Estimates, from a fitted model

# ML-estimated formation energy [eV per atom]; ML-estimated T_m [kelvins]; ML-estimated θ_D [K]
YSi$_{2.7}$Ni$_{0.3}$ | -0.60, 1591, 480
H$_2$LiMnNd$_2$O$_6$ | -2.59, 1382, 410
Si$_2$V$_3$ | -0.60, 2232, 650
Cu$_{0.98}$Ba$_{0.02}$AsO$_{5.5}$H$_4$ | -1.15, 747, 390
KAlH2SiO5 | -2.52, 1106, 520
HNZn | -0.26, 979, 400
CCe$_2$N$_6$Sr$_3$ | -1.25, 1638, 330
TbZr$_{12}$ | -0.06, 1725, 260
TlH4Br4N | -0.52, 416, 130
RbMgI$_3$ (rubidium magnesium iodide) | -1.48, 740, 130
F$_4$RbYb (space group P$\bar{6}$, No. 174) | -3.89, 1272, 280
Ca$_2$N$_2$Sr | -0.89, 1559, 380
O6N5 | 0.07, 251, 200
Br$_{10}$Er$_2$PdTl$_2$ | -1.46, 750, 120
Cr$_4$HgSe$_7$ | -0.65, 1378, 220
Mo0.74Pt2.26 (space group Immm) | -0.23, 1966, 320
Cl$_8$Cs$_2$Na$_3$Rh | -1.79, 742, 190
HoSe$_2$ | -1.71, 1783, 240
HfAl0.57Zn2.43 | -0.35, 1416, 330
K9Yb2Ga3F24 | -3.36, 1115, 310
Sn$_{0.9}$Pb$_{0.1}$Te (space group Fm$\bar{3}$m, No. 225) | -0.31, 1047, 200
NbRu$_2$ (space group Fd$\bar{3}$m, No. 227) | -0.14, 2139, 370
Bi$_3$Cl$_4$HgS$_3$ | -0.68, 766, 160
Sn$_{0.32}$Zn$_{0.68}$O$_2$ | -1.29, 1342, 460
AgCS2 (space group P21/c) | 0.06, 680, 190
B$_{4.202}$Te$_{0.02}$C | -0.12, 2705, 1400
PF$_3$ (phosphorus trifluoride) | -2.43, 184, 160
GeOs$_2$ | 0.11, 1897, 300
ScI$_3$ (scandium iodide) | -1.40, 1009, 130
BaLu$_2$O$_4$ | -3.64, 2370, 360
NaO$_8$Rb$_3$Se$_2$ | -1.62, 990, 260
CsF$_4$Pr (space group P$\bar{6}$, No. 174) | -3.95, 1199, 250